formula, space group, functional, bulk over shear modulus
Ba7Zn13, P-3m1, ML-DFT-r2SCAN, 2.14